Estimates, from a fitted model

Columns: ML-estimated thermal conductivity λ [W m⁻¹ K⁻¹]; ML-estimated bulk modulus [gigapascals]; ML-estimated θ_D [K]; ML-estimated formation enthalpy [eV/atom]
GdSiNi (No. 216) is 9.1 107 284 -0.79
Ag2In2S3Se (No. 5) is 0.80 49.3 195 -0.51
ZnAg2GeSe4 is 0.59 51 197 -0.39
Ca0.51Sr0.49F2 (No. 225) is 4.49 73 421 -4.2
CrS3 is 5.2 48.6 374 -0.63
Tl3AsTe3 is 0.374 18.0 98.0 -0.22
Ba3Mg6In2Sb6As2 is 1.38 38.2 232 -0.73
Au3SnP7 is 3.07 94 302 -0.13